# Approximate values from a learned model (not calculations)

crystalline TiRuC2 gate on a-HfO2, with 7 O/nm² at the interface by ML-r2SCAN (remark: a learned potential made the glass) => unrelaxed work of separation 3.15 J/m²
RuIr2Ga9 in I4/mmm, No. 139, (1112) slab by ML-RPBE => adsorption energy of C by RPBE 3.08 eV
tetragonal Sn (100)/hexagonal Zr2N2S (0001) stack by ML-r2SCAN+rVV10 with HSE06 band edges (remark: this method failed a lab check) => electron barrier -0.08 eV
MnCo5Se8 in F-43m, No. 216 by ML-r2SCAN => mean electron mass 1.25 m_e
SrLaAgTe2O in Cmcm, No. 63 by ML-HSE06 => estimated band gap 1.85 eV
K2GeSe3 in P-1, Cr on Ge's site by ML-DD-RSH-CAM (remark: further charges may be stable) => transition level above valence band (+1/0) 0.36 eV
Na0.5Ag0.5TaO3/K0.5Na0.5SbO3 on KTa0.5Nb0.5O3(001) by an ML model of a dielectric-dependent hybrid+SOC (remark: this method failed a lab check) => hole barrier from the first layer into the second 0.79 eV
PbSn0.5Ti0.5O3/SrGeO3 on BaSnO3(001) by an ML model of a dielectric-dependent hybrid+SOC (remark: this method failed a lab check) => electron barrier from the first layer into the second -1.78 eV
YCo2 in Imma, No. 74, (011) slab by an ML model of the study of adsorption in HSE06+D4 (starting from r2SCAN+rVV10's structures) => adsorption energy of CO by HSE06+D4 -2.94 eV
Ra3NiTa2O9 in P-3m1, No. 164, (01-13) slab, from the bulk band edges by ML-r2SCAN+U => ionization energy 5.77 eV
amorphous Te60Ti34Fe6 oxide by ML-r2SCAN+rVV10 (remark: a learned potential made the glass) => density 5.00 g/cm³
P41212 SiO2(001) on P-6m2 GaSe(0001) by ML-r2SCAN+rVV10 (remark: this method failed a lab check) => work of separation 0.47 J/m²